Surrogate-model predictions

We ran ML-estimated r²SCAN+rVV10 on the Zr3Te(100)/Li(100) interface and found that its work of separation W_sep is 1.6 J m⁻².
We ran ML-estimated r²SCAN+rVV10 on the In(110)/CuCl(110) interface (remark: this method failed a lab check: work of separation) and found that its work of separation W_sep is 0.6 J m⁻².
When the Y2BiO2(001)/FeNi3(100) interface is calculated with ML-estimated r²SCAN+rVV10, the work of separation W_sep is 2.7 J m⁻².
When the Ti3Al(20-21)/ZrH2(101) interface is calculated with ML-estimated r²SCAN+rVV10, the work of separation W_sep is 2.8 J m⁻².
We ran ML-estimated r²SCAN+rVV10 on the Pd(110)/Ni(110) interface and found that its work of separation W_sep is 3.7 J m⁻².
When the TiAl(110)/PrHg(110) interface is calculated with ML-estimated r²SCAN+rVV10, the work of separation W_sep is 2 J m⁻².
We ran ML-estimated r²SCAN+rVV10 on a Pd(111)/Mo-terminated Mo3Si(110) (A15 type) stack (remark: this method has passed no lab check, and failed one on pairs that react) and found that its work of separation W_sep is 4.6 J m⁻².
When the LuVO4(100)/CaSO4(100) interface is calculated with ML-estimated r²SCAN+rVV10, the work of separation W_sep is 1.2 J m⁻².
When P42/mnm IrO2(110) on F-43m ScPdSb(100) is calculated with ML-estimated r²SCAN+rVV10 (remark: this method failed a lab check: work of separation), the work of separation W_sep is 2.6 J m⁻².
When the Ta4N5(001)/NiMnSb(100) interface is calculated with ML-estimated r²SCAN+rVV10, the work of separation W_sep is 2.5 J m⁻².
When the Re(0001)/Ni3Se2(01-12) interface is calculated with ML-estimated r²SCAN+rVV10, the work of separation W_sep is 2.7 J m⁻².
We ran ML-estimated r²SCAN+rVV10 on the BaO(100)/In2Si2O7(110) interface and found that its work of separation W_sep is 1.2 J m⁻².
We ran ML-estimated r²SCAN+rVV10 on a Na(110)/Nb-terminated NbB2(0001) (aluminium diboride type) stack (remark: this method has passed no lab check, and failed one on pairs that react) and found that its work of separation W_sep is 1.3 J m⁻².
We ran ML-estimated r²SCAN+rVV10 on the Mo2N(001)/Ti2C(100) interface and found that its work of separation W_sep is 5.2 J m⁻².
We ran ML-estimated r²SCAN+rVV10 on the TiSb2(112)/LaRh2(111) interface and found that its work of separation W_sep is 3 J m⁻².
We ran ML-estimated r²SCAN+rVV10 on Fm-3m Co2FeAl(100) on Im-3m Nb(111) and found that its work of separation W_sep is 4.6 J m⁻².
When the ScAl3(100)/Nb(111) interface is calculated with ML-estimated r²SCAN+rVV10, the work of separation W_sep is 3.6 J m⁻².
When the Ta2Ni(211)/NiSb2(010) interface is calculated with ML-estimated r²SCAN+rVV10, the work of separation W_sep is 3 J m⁻².
We ran ML-estimated r²SCAN+rVV10 on the VB(010)/HfSiO4(110) interface (remark: this method failed a lab check: work of separation) and found that its work of separation W_sep is 2 J m⁻².
When the Nb2AlC(0001)/La2BiO2(103) interface is calculated with ML-estimated r²SCAN+rVV10, the work of separation W_sep is 2.3 J m⁻².
We ran ML-estimated r²SCAN+rVV10 on the PbS(110)/SrF2(110) interface and found that its work of separation W_sep is 0.6 J m⁻².
When Fd-3m Bi2Ir2O7(111) on Fm-3m SrF2(111) is calculated with ML-estimated r²SCAN+rVV10 (remark: this method failed a lab check: work of separation), the work of separation W_sep is 0.8 J m⁻².
We ran ML-estimated r²SCAN+rVV10 on R-3m RbDyO2(0001) on Fm-3m YN(100) and found that its work of separation W_sep is 0.2 J m⁻².
We ran ML-estimated r²SCAN+rVV10 on the CoSi(110)/KSmS2(10-14) interface (remark: this method failed a lab check: work of separation) and found that its work of separation W_sep is 0.8 J m⁻².
We ran ML-estimated r²SCAN+rVV10 on the TiAl(110)/Pd(111) interface and found that its work of separation W_sep is 4.7 J m⁻².
We ran ML-estimated r²SCAN+rVV10 on P63/mmc Zr(0001) on Fm-3m Au(100) and found that its work of separation W_sep is 4.1 J m⁻².
We ran ML-estimated r²SCAN+rVV10 on the Cu2GeTe3(010)/Cr2AlC(0001) interface and found that its work of separation W_sep is 2.5 J m⁻².
We ran ML-estimated r²SCAN+rVV10 on Fm-3m Ag(110) on Ama2 Sr2SnS4(100) (remark: this method failed a lab check: work of separation) and found that its work of separation W_sep is 0.7 J m⁻².
We ran ML-estimated r²SCAN+rVV10 on the Ti3AlC2(0001)/SiC(110) (F-43m) interface (remark: this method failed a lab check: work of separation) and found that its work of separation W_sep is 4.5 J m⁻².
We ran ML-estimated r²SCAN+rVV10 on a Rh(111)/B-terminated W2B(001) (CuAl2 type) stack (remark: this method has passed no lab check, and failed one on pairs that react) and found that its work of separation W_sep is 4.9 J m⁻².
We ran ML-estimated r²SCAN+rVV10 on the VIr3(100)/Ti3AlN(100) interface and found that its work of separation W_sep is 5.1 J m⁻².
When the WSi2(001)/WS2(0001) interface is calculated with ML-estimated r²SCAN+rVV10 (remark: this method failed a lab check: work of separation), the work of separation W_sep is 0.5 J m⁻².